Task: estimate the ML-r²SCAN+rVV10 with HSE06 band edges result for Im-3m Ta(110) on P4/nmm Ba2OTe(001) (remark: this method failed a lab check).
Answer: electron barrier -0.08 eV

Task: estimate the ML-r²SCAN+rVV10 with HSE06 band edges result for Pm-3m NiAl(110) on I4/mmm K2UO4(001) (remark: this method failed a lab check).
Answer: electron barrier 1.25 eV

Q: What does ML-r²SCAN+rVV10 with HSE06 band edges give for an orthorhombic Pd2B(110) contact to orthorhombic barium carbonate (001) (remark: this method failed a lab check)?
A: The electron barrier is 3.04 eV.

Task: estimate the ML-r²SCAN+rVV10 with HSE06 band edges result for a bcc tantalum(100) contact to rocksaline MgMoN2(10-10) (remark: this method failed a lab check).
Answer: electron barrier 1.23 eV

Q: What does ML-r²SCAN+rVV10 with HSE06 band edges give for a fcc aluminum(110) contact to cubic lutetium oxide (110) (remark: this method failed a lab check)?
A: The electron barrier is 1.16 eV.

Task: estimate the ML-r²SCAN+rVV10 with HSE06 band edges result for a cubic LaMg2(110) contact to tetragonal copper cadmium germanium selenide (001) (remark: this method failed a lab check).
Answer: electron barrier 0.25 eV

Q: What does ML-r²SCAN+rVV10 with HSE06 band edges give for Pm-3m BaNbO3(100) on I-42d CuAlS2(101) (remark: this method failed a lab check)?
A: The electron barrier is 1.01 eV.

Task: estimate the ML-r²SCAN+rVV10 with HSE06 band edges result for a L21 Co2FeAl(110) contact to tetragonal bismuth oxyselenide (112) (remark: this method failed a lab check).
Answer: electron barrier -0.51 eV

Q: What does ML-r²SCAN+rVV10 with HSE06 band edges give for a tetragonal niobium arsenide (001) contact to trigonal barium zincate (10-10) (remark: this method failed a lab check)?
A: The electron barrier is 0.76 eV.

Q: What does ML-r²SCAN+rVV10 with HSE06 band edges give for P4/mmm NbRu(101) on P-3m1 AgScSe2(10-10) (remark: this method failed a lab check)?
A: The electron barrier is 0.53 eV.

Task: estimate the ML-r²SCAN+rVV10 with HSE06 band edges result for Pm-3m NdCd(110) on Pca21 ZrO2(210), fit 2 (remark: this method failed a lab check; 4f levels left out).
Answer: electron barrier 0.94 eV

Q: What does ML-r²SCAN+rVV10 with HSE06 band edges give for C2/m Sr2Ru3O10(10-1) on I41/a BaAu2O4(100) (remark: this method failed a lab check)?
A: The electron barrier is 1.68 eV.

Task: estimate the ML-r²SCAN+rVV10 with HSE06 band edges result for a tetragonal tantalum phosphide (001) contact to cubic carbon(110) (remark: this method failed a lab check).
Answer: electron barrier 4.43 eV

Task: estimate the ML-r²SCAN+rVV10 with HSE06 band edges result for Imm2 Cu2SnTe3(010) on Fm-3m Na2S(110) (remark: this method failed a lab check).
Answer: electron barrier 1.38 eV

Task: estimate the ML-r²SCAN+rVV10 with HSE06 band edges result for a rhombohedral antimony(0001) contact to cuprite cuprous oxide (110) (remark: this method failed a lab check).
Answer: electron barrier 1.06 eV

Q: What does ML-r²SCAN+rVV10 with HSE06 band edges give for a cubic LaCd(110) contact to hexagonal SrIn2P2(0001) (remark: this method failed a lab check)?
A: The electron barrier is 0.77 eV.

Q: What does ML-r²SCAN+rVV10 with HSE06 band edges give for a B20 PdGa(100) contact to wurtz-stannite Cu2HgSiSe4(110) (remark: this method failed a lab check)?
A: The electron barrier is 0.27 eV.

Q: What does ML-r²SCAN+rVV10 with HSE06 band edges give for a tetragonal zirconium trialuminide (001) contact to orthorhombic barium titanate (100) (remark: this method failed a lab check)?
A: The electron barrier is 0.29 eV.

Q: What does ML-r²SCAN+rVV10 with HSE06 band edges give for P63/mmc Ti2AlN(0001) on P42/mnm MgF2(110), fit 3 (remark: this method failed a lab check)?
A: The electron barrier is 2.35 eV.

Q: What does ML-r²SCAN+rVV10 with HSE06 band edges give for a hexagonal PtSb(10-11) contact to silica(001) [P41212] (remark: this method failed a lab check)?
A: The electron barrier is 3.80 eV.

Q: What does ML-r²SCAN+rVV10 with HSE06 band edges give for a monoclinic Pd5B2(100) contact to tetragonal copper aluminum disulfide (101) (remark: this method failed a lab check)?
A: The electron barrier is 1.91 eV.

Task: estimate the ML-r²SCAN+rVV10 with HSE06 band edges result for R32 Ni3Se2(10-11) on I4/mmm SnF4(001) (remark: this method failed a lab check).
Answer: electron barrier 0.04 eV

Task: estimate the ML-r²SCAN+rVV10 with HSE06 band edges result for a fcc platinum(111) contact to hexagonal CaAgAs(0001) (remark: this method failed a lab check).
Answer: electron barrier 0.30 eV

Task: estimate the ML-r²SCAN+rVV10 with HSE06 band edges result for a hexagonal cobalt(0001) contact to tetragonal CdZnTe2(100) [zincblende (110)] (remark: this method failed a lab check).
Answer: electron barrier 0.35 eV

Q: What does ML-r²SCAN+rVV10 with HSE06 band edges give for a cubic BaNbO3(111) contact to trigonal praseodymium oxyselenide (0001) (remark: this method failed a lab check; 4f levels left out)?
A: The electron barrier is 0.63 eV.

Task: estimate the ML-r²SCAN+rVV10 with HSE06 band edges result for R-3 Pd20Te7(01-12) on Pnma Ca2Ge(011) (remark: this method failed a lab check).
Answer: electron barrier 0.71 eV

Task: estimate the ML-r²SCAN+rVV10 with HSE06 band edges result for a cubic cobalt monosilicide (100) contact to orthorhombic K2PtS2(011) (remark: this method failed a lab check).
Answer: electron barrier 0.84 eV

Q: What does ML-r²SCAN+rVV10 with HSE06 band edges give for a Td-WTe2(001) contact to tetragonal HgCdTe2(001) [zincblende (100)] (remark: this method failed a lab check)?
A: The electron barrier is 0.11 eV.

Task: estimate the ML-r²SCAN+rVV10 with HSE06 band edges result for a cubic vanadium dihydride (111) contact to tetragonal tellurium dioxide (101) (remark: this method failed a lab check).
Answer: electron barrier 1.47 eV

Task: estimate the ML-r²SCAN+rVV10 with HSE06 band edges result for an orthorhombic nickel monosilicide (001) contact to monoclinic lutetium tantalate (11-1) (remark: this method failed a lab check).
Answer: electron barrier 1.16 eV

Q: What does ML-r²SCAN+rVV10 with HSE06 band edges give for P63/mmc Dy(10-10) on Pm-3m LaAlO3(110) (remark: this method failed a lab check; 4f levels left out)?
A: The electron barrier is 0.43 eV.

Task: estimate the ML-r²SCAN+rVV10 with HSE06 band edges result for a cubic yttrium phosphide (100) contact to orthorhombic iron diphosphide (101) (remark: this method failed a lab check).
Answer: electron barrier 0.72 eV